Approximate values from a learned model for known or invented materials (not calculations):

We ran ML-r2SCAN on Zr4Cu2Sr3 in #12 and found that its resistivity times mean free path along worst axis is 78 ×10⁻¹⁶ Ω m².

We ran ML-r2SCAN on InMoNiLa in #51 and found that its resistivity times mean free path along worst axis is 34.6 ×10⁻¹⁶ Ω m².

When PdRuCa2C in #123 is calculated with ML-r2SCAN, the resistivity times mean free path along worst axis is 34.4 ×10⁻¹⁶ Ω m².

We ran ML-r2SCAN on Ti2NiO in Cmcm and found that its resistivity times mean free path along worst axis is 26.3 ×10⁻¹⁶ Ω m².

We ran ML-r2SCAN on Ga2TiRuLa8 in #10 and found that its resistivity times mean free path along worst axis is 41.7 ×10⁻¹⁶ Ω m².

We ran ML-r2SCAN on RuMg2LaCa in #123 and found that its resistivity times mean free path along worst axis is 18.7 ×10⁻¹⁶ Ω m².

We ran ML-r2SCAN on Ca3CuGe3Sn2 in #189 and found that its resistivity times mean free path along worst axis is 25.9 ×10⁻¹⁶ Ω m².

We ran ML-r2SCAN+rVV10 on VPbSe4 in C2/m and found that its resistivity times mean free path along worst axis is 90 ×10⁻¹⁶ Ω m².